Surrogate-model predictions

Compound & Symmetry & System & Theory & Pairing energy for Fe_Hf′′ + Sr_Hf′′ ⇌ (Fe_Hf–Sr_Hf)′′′′ (positive = bound) [eV] \\
\hline
HfO₂ (hafnium oxide) & Pca2₁, #29 & (Sr_Hf–Fe_Hf) defect complex & ML-estimated HSE06 hybrid DFT & -0.47 \\